These notes report only estimates from a machine-learned model of what the named methods would give, not calculations or measurements. Some random noise has been added.

Based on ML-predicted HSE06, the pair binding energy for an adsorbed Ni atom next to the As_S substitutional defect in monolayer WS2 (remark: all defects neutral) is estimated at 2.3 eV.
The short answer is that the ML-predicted HSE06 defect binding energy (pair and separate parts all uncharged, positive means bound) for interstitial Cl next to one Pd atom in an interstitial position in MoS2 (P63/mmc) is 0.7 eV.
With the ML-predicted HSE06 functional, the binding energy (energy released when two neutral defects form a neutral pair) for one P atom in place of a host O atom adjacent to an interstitial Sc atom in CeO2 works out to 2.1 eV.
The short answer is that the ML-predicted HSE06 binding energy (energy released when two neutral defects form a neutral pair) for the nearest-neighbour configuration of one Fe atom in an interstitial position and substitutional vanadium on the Si site in HfSiO4 (I41/amd) is 0.8 eV.
In ML-predicted HSE06, the complex binding energy (sum of the two neutral formation energies minus that of the neutral pair) associated with Cd at a site normally held by W with Na substituting for W as its nearest neighbour in monolayer WS2 is 1.0 eV.
If ML-predicted HSE06 is used for a defect pair in zinc-blende InP with a single C atom replacing P next to W at an interstitial site, the resulting pair binding energy (neutral charge states, negative if unbound) is about 1.97 eV.
For zircon, ZrSiO4 containing substitutional Bi on the O site and Sn at a site normally held by Zr as nearest neighbours, ML-predicted HSE06 gives the binding energy (separated minus paired, all defects neutral) as about 0.9 eV.
Modelling substitutional Nb on the Ti site adjacent to Cl substituting for O in tetragonal SrTiO3 with ML-predicted HSE06, one finds that the pair binding strength (energy by which the neutral pair lies below its separate neutral constituents) is 0.5 eV.
We consider the P-on-O substitution directly beside the La monovacancy in hexagonal La2O3 (remark: all defects neutral), for which the ML-predicted HSE06 pairwise binding energy is 3.08 eV.
Question: For P at a site normally held by Ga and the C-on-Sb substitution in adjacent positions in the GaSb lattice, what is the pair stabilization energy (energy saved by combining two neutral defects into a neutral complex) in ML-predicted HSE06? Answer: 0.9 eV.
Within ML-predicted HSE06, the binding energy (energy released when two neutral defects form a neutral pair) for an extra W atom between lattice sites and Cl occupying one N site side by side in cubic BN comes to about 1.0 eV.
Method: ML-predicted HSE06; property: pair binding energy (neutral charge states, negative if unbound); structure: one N atom in an interstitial position next to the H_i defect in crystalline InGaZnO4, with Ga and Zn ordered in rows; value: 2.7 eV.
